Predictions of a model fitted to DFT for known or invented materials (not first-principles results):

Calculations on Cu substituting for Sn in potassium gold tin sulfide (K$_2$Au$_2$SnS$_4$) (P$\bar{1}$) with ML-HSE06 hybrid DFT (remark: further charges may be stable) yield a (0/+1) level relative to the valence band maximum of 0.15 eV.
With ML-r²SCAN+rVV10, we obtain for amorphous In$_8$As$_{15}$Te$_{20}$Se$_{57}$ (at.%) (remark: a learned potential made the glass) an E$_{form}$ of -0.07 eV atom⁻¹.